| crystal | symmetry | system | functional | remark | result |
|---|---|---|---|---|---|
| C5H7NO | P21/c, #14 | (1 0 0) facet | ML-r2SCAN+rVV10 | - | ionization potential (IP) 5.11 eV |
| Ag2AuNbTe4 | P21 | - | ML-r2SCAN and r2SCAN+rVV10 | - | static ε_r 10.0 |
| Si3Ge(210) (P-4m2) [diamond structure (310)]/ThCl4(101) (I41/amd) | - | - | ML-r2SCAN+rVV10 | this method failed a lab check | interface separation energy 0.48 J m⁻² |
| Ta3Cu3Ga2 | Pmmm, #47 | - | ML-r2SCAN meta-GGA | - | ΔE_f -0.10 eV/atom |
| a-Se-As (6 at.% As, balance Se) | - | - | ML-r2SCAN with HSE06's shift | a learned potential made the glass; this method failed a lab check | predicted optical band gap (Tauc) 1.47 eV |
| a-Ga-S-Ge-Si (23 at.% S, 19 at.% Ge and 9 at.% Si, balance Ga) | - | - | ML-r2SCAN+D3 | a learned potential made the glass | ΔE_f -0.35 eV/atom |
| Ba5(ScO3)3F | Pnma, #62 | temperature: 300 K | ML-r2SCAN meta-GGA | - | lattice thermal conductivity without isotope scattering 1.97 W/(m·K) |
| K2(SH)(SeH) | Pm, #6 | V_H center | ML-HSE06 hybrid DFT | further charges may be stable | acceptor level (-/0) above E_v 1.91 eV |
| CaY4Mg2 | I4/mcm | (110) surface | ML-r2SCAN meta-GGA | - | work function Φ 3.07 eV |
| Sc2Pd2As | P63/m, #176 | - | ML-r2SCAN meta-GGA | - | shear modulus 37.7 GPa |
| GaN(0001)/VRh interface | - | - | ML-r2SCAN with HSE06 band edges | this method failed a lab check | n-SBH 0.95 eV |
| Nd3BiO6 | Ia-3, #206 | - | ML-r2SCAN meta-GGA | - | ΔE_f -3.05 eV/atom |
| K3AuO(110) (Pm-3m)/Al2O3(11-23) (R-3c) | - | - | ML-r2SCAN+rVV10 | this method failed a lab check | interface separation energy 1.76 J m⁻² |
| SrMg2Bi2 | P-3m1, #164 | Mg_Sr center, defect formation energy minimized over growth conditions | ML-r2SCAN+rVV10 with HSE06 band edges | further charges may be stable | defect formation enthalpy with the Fermi energy at midgap 0.35 eV |
| Ca3Ga3CuSi2N8 | C2, #5 | Al_Si center, defect formation energy minimized over growth conditions | ML-r2SCAN with HSE06 band edges | further charges may be stable | defect formation enthalpy with the Fermi energy at midgap 0.03 eV |
| V3Os/ZrO2 gate stack | - | - | ML-r2SCAN meta-GGA | a learned potential made the glass; this method failed a lab check | effective workfunction Φ_eff 4.02 eV |